Machine-learning estimates, not calculations

Within ML-predicted r²SCAN+rVV10, the tetragonal Zr3Si(110)/WC-type MoP(0001) interface is found to have a separation work of 4.89 J/m^2. Sr(111) in contact with MgB-terminated MgB2(10−14) was studied in ML-predicted r²SCAN+rVV10 (remark: this method has passed no lab check, and failed one on pairs that react), where its ideal work of separation (W_sep) equals 1.68 J/m^2. Fm-3m Li2S(110) on Pnma La2TiO5(001) was studied in ML-predicted r²SCAN+rVV10, where its separation work equals 1.33 J/m^2. the bcc Mo(100)/antifluorite Li2O(111) interface was studied in ML-predicted r²SCAN+rVV10 (remark: this method failed a lab check: work of separation), where its separation work equals 1.04 J/m^2. Within ML-predicted r²SCAN+rVV10, Fm-3m Cu(100) on P-3m1 Nd2O3(0001) (remark: this method failed a lab check: work of separation) is found to have a separation work of 0.97 J/m^2. the tetragonal Ta5Ge3(110)/antifluorite K2Te(110) interface was studied in ML-predicted r²SCAN+rVV10 (remark: this method failed a lab check: work of separation), where its separation work equals 0.99 J/m^2. Within ML-predicted r²SCAN+rVV10, the cubic HoTl(110)/TiSi2(010) (Cmcm) interface is found to have a separation work of 2.65 J/m^2. the cubic YNiBi(110)/tetragonal PdS(110) interface was studied in ML-predicted r²SCAN+rVV10, where its separation work equals 1.95 J/m^2. the cubic YZn(110)/α-Pt2Si(101) interface was studied in ML-predicted r²SCAN+rVV10, where its separation work equals 3.37 J/m^2. Pmmn Cu3Al(100) on Pm-3m YAg(111) was studied in ML-predicted r²SCAN+rVV10, where its separation work equals 2.58 J/m^2. the hexagonal WC(11-20)/cubic MgAl2O4(111) interface was studied in ML-predicted r²SCAN+rVV10 (remark: this method failed a lab check: work of separation), where its separation work equals 2.97 J/m^2. Pd(001) in contact with ZrC(001) was studied in ML-predicted r²SCAN+rVV10 (remark: this method has passed no lab check, and failed one on pairs that react), where its ideal work of separation (W_sep) equals 3.25 J/m^2. the tetragonal Mn2Au(001)/monoclinic AlNbO4(20-1) interface was studied in ML-predicted r²SCAN+rVV10 (remark: this method failed a lab check: work of separation), where its separation work equals 1.15 J/m^2. Within ML-predicted r²SCAN+rVV10, P4/nmm LaCuOSe(102) on F-43m CdS(100) is found to have a separation work of 0.87 J/m^2. Within ML-predicted r²SCAN+rVV10, the cubic LaPd3(100)/rock-salt LiF(100) interface (remark: this method failed a lab check: work of separation) is found to have a separation work of 0.53 J/m^2. Within ML-predicted r²SCAN+rVV10, the cubic Co2MnSi(211)/triclinic In4Sn3O12(001) interface (remark: this method failed a lab check: work of separation) is found to have a separation work of 2.26 J/m^2. Within ML-predicted r²SCAN+rVV10, P63/mmc Hf(10-10) on P6/mmm CoSn(10-10) is found to have a separation work of 3.86 J/m^2. Within ML-predicted r²SCAN+rVV10, C2/c Li3TaO4(001) on I-42d AgAlSe2(101) is found to have a separation work of 0.9 J/m^2. the hexagonal TiSe(10-10)/orthorhombic Pd2B(010) interface was studied in ML-predicted r²SCAN+rVV10, where its separation work equals 1.37 J/m^2. Within ML-predicted r²SCAN+rVV10, the InSe(0001) (P63/mmc)/cubic RbBr(100) interface is found to have a separation work of 0.19 J/m^2. Within ML-predicted r²SCAN+rVV10, R-3m RbHoSe2(10-14) on Fm-3m Rb2O(111) is found to have a separation work of 0.44 J/m^2. Pm-3m Fe4N(110) on P63mc Ru7B3(11-20) was studied in ML-predicted r²SCAN+rVV10, where its separation work equals 5.23 J/m^2. Within ML-predicted r²SCAN+rVV10, Pm-3m ZrRh3(100) on P-6m2 MoP(0001) is found to have a separation work of 5.52 J/m^2. Within ML-predicted r²SCAN+rVV10, Pm-3m LaPb3(110) on P63mc AlN(11-20) (remark: this method failed a lab check: work of separation) is found to have a separation work of 1.01 J/m^2. Within ML-predicted r²SCAN+rVV10, Fm-3m Fe3Si(110) on Fm-3m Rh(110) is found to have a separation work of 4.97 J/m^2. the orthorhombic Ag2SO4(001)/antifluorite K2S(111) interface was studied in ML-predicted r²SCAN+rVV10, where its separation work equals 0.46 J/m^2. P-3m1 CaO2H2(0001) on P3121 Te(10-10) was studied in ML-predicted r²SCAN+rVV10, where its separation work equals 0.25 J/m^2. Within ML-predicted r²SCAN+rVV10, the cubic PbSe(110)/rhombohedral KLaS2(10-14) interface is found to have a separation work of 0.53 J/m^2. the tetragonal MnAl(201)/orthorhombic Cr3C2(100) interface was studied in ML-predicted r²SCAN+rVV10, where its separation work equals 4.42 J/m^2. Within ML-predicted r²SCAN+rVV10, the tetragonal CoPt(101)/hexagonal Nb2GaC(0001) interface is found to have a separation work of 5.2 J/m^2. the fcc Cu(111)/cubic ZrMo2(111) interface was studied in ML-predicted r²SCAN+rVV10, where its separation work equals 3.94 J/m^2. Within ML-predicted r²SCAN+rVV10, the cubic ScPd3(110)/orthorhombic LaScO3(100) interface (remark: this method failed a lab check: work of separation) is found to have a separation work of 2.15 J/m^2.